These calculated values have been blurred a little, so none is exact.

The predicted binding energy of the complex (neutral pair from neutral constituents, positive if bound) for a pair made of Al-site Si and an O vacancy defect in α-Al$_2$O$_3$ (remark: Si_Al–v_O can rearrange into a lower defect), using approximate hybrid DFT (HSE06), is about 1.62 eV.
For a pair made of Sn-site Ga and a Sn vacancy defect in α-SnO (P4/nmm, No. 129), we find the approximate hybrid DFT (HSE06) binding energy of the complex (neutral pair from neutral constituents, positive if bound) to be 2.33 eV.
Q: What is the approximate hybrid DFT (HSE06) binding energy of the complex (neutral pair from neutral constituents, positive if bound) for a pair made of Ga-site Zn and Li at an interstitial site in Ga1 N1? A: about 3.83 eV.
Using approximate hybrid DFT (HSE06), we find that the binding energy of the complex (neutral pair from neutral constituents, positive if bound) for N on O's site next to Zr on In's site in bixbyite In2O3 (Ia-3) is 1.11 eV.
According to approximate hybrid DFT (HSE06), the binding energy of the complex (neutral pair from neutral constituents, positive if bound) for a pair made of Zr-site La and Si-site P in tetragonal O4 Si1 Zr1 (I4$_1$/amd, No. 141) equals 5.96 eV.
Using approximate hybrid DFT (HSE06), we find that the binding energy of the complex (neutral pair from neutral constituents, positive if bound) for a pair made of Si-site Ge and a Si vacancy defect in 4H-SiC (remark: Ge_Si–v_Si(0) can rearrange into a lower defect; Ge_Si–v_Si can rearrange into a lower defect; v_Si can rearrange into a lower defect) is -0.13 eV.
This section concerns a pair made of H at an interstitial site and H at an interstitial site in α-BeO, whose binding energy of the complex (neutral pair from neutral constituents, positive if bound) in approximate hybrid DFT (HSE06) is 3.76 eV.
The approximate hybrid DFT (HSE06) data give the binding energy of the complex (neutral pair from neutral constituents, positive if bound) for Ga on Si's site next to a vacancy of C in 4H-SiC (P63mc) as 3.4 eV.
For reference, the approximate hybrid DFT (HSE06) binding energy of the complex (neutral pair from neutral constituents, positive if bound) for a pair made of a substitutional Al impurity and F at an interstitial site in Si is about 1.51 eV.
The value we adopt for the approximate hybrid DFT (HSE06) binding energy of the complex (neutral pair from neutral constituents, positive if bound) of a pair made of Ge-site B and Ge-site P in zinc-blende SiGe (long-range-ordered alloy) is about 1.03 eV.
